Estimated by a model fitted to DFT

Within estimated r²SCAN+rVV10, α-Cr2O3(01-12) with a cubic TaIr3(111) overlayer (remark: this method failed a lab check: work of separation) is found to have a separation work of 2.71 J/m2. a film of Ce(111) on NbB(010) was studied in estimated r²SCAN+rVV10 (remark: this method has passed no lab check, and failed one on pairs that react), where its ideal work of separation (W_sep) equals 3.42 J/m2. trigonal SrMg2Sb2(0001) with a rhombohedral RbHoS2(0001) overlayer was studied in estimated r²SCAN+rVV10, where its separation work equals 0.21 J/m2. ferroelectric orthorhombic HfO2(110) with a cubic BaZrO3(110) overlayer was studied in estimated r²SCAN+rVV10, where its separation work equals 1.99 J/m2. Within estimated r²SCAN+rVV10, cubic ZrN(100) with a cubic Ir(110) overlayer is found to have a separation work of 3.66 J/m2. rhombohedral BiAlO3(11-20) with a monoclinic NbSe3(10-1) overlayer was studied in estimated r²SCAN+rVV10 (remark: this method failed a lab check: work of separation), where its separation work equals 0.37 J/m2. Within estimated r²SCAN+rVV10, WC-type ZrTe(11-20) with a hexagonal Ru7B3(0001) overlayer is found to have a separation work of 3.5 J/m2. fcc Ag(110) with a MAX-phase Ti2GaN(0001) overlayer was studied in estimated r²SCAN+rVV10, where its separation work equals 3.09 J/m2. Pm-3m ScPt(110) on P63/mmc Ti2GaC(10-10) was studied in estimated r²SCAN+rVV10, where its separation work equals 1.81 J/m2. Within estimated r²SCAN+rVV10, P-3m1 Zr5Te6(11-20) on Pnma Pt2Ge3(201) is found to have a separation work of 1.92 J/m2. Mg(0001) on Li2SiO3(100) (lithium metasilicate structure) was studied in estimated r²SCAN+rVV10 (remark: this method failed a lab check: a work of adhesion's change between two substrates), where its ideal work of separation (W_sep) equals 0.46 J/m2. cubic DyH2(111) with a tetragonal TiH2(101) overlayer was studied in estimated r²SCAN+rVV10, where its separation work equals 1.7 J/m2.